Machine-learning estimates (not calculations):

We ran ML-r2SCAN meta-GGA on orthorhombic Ba6Sn2MnHfMo2O18 (space group #71) and found that its bulk elastic modulus is 159 GPa. We ran ML-r2SCAN meta-GGA on monoclinic Ta4B3 (space group #8) and found that its bulk elastic modulus is 277 GPa. When monoclinic Cu4FeTiO6 (space group #12) is calculated with ML-r2SCAN+U, the bulk elastic modulus is 138 GPa. We ran ML-r2SCAN meta-GGA on monoclinic NaMg2InF8 (space group #13) and found that its bulk elastic modulus is 73 GPa. When orthorhombic TaSe2S (space group #63) is calculated with ML-r2SCAN+rVV10, the bulk elastic modulus is 47 GPa. When cubic Th31Zr (space group #221) is calculated with ML-r2SCAN meta-GGA, the bulk elastic modulus is 56 GPa. When orthorhombic NaAuHfO3 (space group #51) is calculated with ML-r2SCAN meta-GGA, the bulk elastic modulus is 103 GPa. When Ba5N4H (space group C2/m) is calculated with ML-r2SCAN+rVV10, the bulk elastic modulus is 30 GPa. When trigonal K6ScHf2Te6Br3 (space group #162) is calculated with ML-r2SCAN+rVV10, the bulk elastic modulus is 28 GPa. When tetragonal MgPd6Na (space group #123) is calculated with ML-r2SCAN meta-GGA, the bulk elastic modulus is 130 GPa. We ran ML-r2SCAN meta-GGA on tetragonal LiNb2VCo4Sb3Se (space group #111) and found that its bulk elastic modulus is 131 GPa. We ran ML-r2SCAN meta-GGA on tetragonal Sc2MnSi2 (space group #127) and found that its bulk elastic modulus is 99 GPa. We ran ML-r2SCAN+rVV10 on tetragonal Tc5Si2As5 (space group #118) and found that its bulk elastic modulus is 192 GPa. When orthorhombic Ni2As (space group #62) is calculated with ML-r2SCAN meta-GGA, the bulk elastic modulus is 173 GPa. We ran ML-r2SCAN meta-GGA on La2SiO5 (space group Pnnm) and found that its bulk elastic modulus is 102 GPa. When hexagonal La3Ag3IrPt2 (space group #189) is calculated with ML-r2SCAN meta-GGA, the bulk elastic modulus is 96 GPa.